ML estimates (not simulated directly).

Compound & Method & Remark & Band offset CBM(second layer) − CBM(first layer) [eV] \\
\hline
β-Al0.5In0.5GaO3/β-Al1.5In0.25Ga0.25O3 on β-Al0.25In0.5Ga1.25O3(001) & an ML model of a dielectric-dependent hybrid+SOC & this method failed a lab check & 0.75 \\
β-Al₀.₂₅In₀.₂₅Ga₁.₅O₃/β-(InₓGa₁₋ₓ)₂O₃ (x = 0.125) interface on a (2̄01) β-AlIn₀.₂₅Ga₀.₇₅O₃ substrate & an ML model of a dielectric-dependent hybrid+SOC & this method failed a lab check & -0.15 \\
SrHfₓTi₁₋ₓO₃ (x = 0.5)/BaTiO₃ interface on a (001) SrZrO₃ substrate & an ML model of a dielectric-dependent hybrid+SOC & this method failed a lab check & -1.00 \\
LaScO₃/KTaO₃ interface on a (001) KNbO₃ substrate & an ML model of a dielectric-dependent hybrid+SOC & this method failed a lab check & -2.57 \\
β-AlGaO₃/β-Al₀.₅In₀.₂₅Ga₁.₂₅O₃ interface on a (010) β-Al₀.₇₅In₀.₂₅GaO₃ substrate & an ML model of a dielectric-dependent hybrid+SOC & this method failed a lab check & -0.87 \\
β-Al₁.₅In₀.₂₅Ga₀.₂₅O₃/β-(AlₓGa₁₋ₓ)₂O₃ (x = 0.625) interface on a (001) β-Ga₂O₃ substrate & an ML model of a dielectric-dependent hybrid+SOC & this method failed a lab check & 0.22 \\
La0.5Bi0.5Ga0.75In0.25O3/K0.5Ag0.5Ta0.5Nb0.5O3 on SrSnO3(001) & an ML model of a dielectric-dependent hybrid+SOC & this method failed a lab check & -1.20 \\
β-In0.25Ga1.75O3/β-AlIn0.25Ga0.75O3 on β-Al0.25In0.25Ga1.5O3(010) & an ML model of a dielectric-dependent hybrid+SOC & this method failed a lab check & 0.82 \\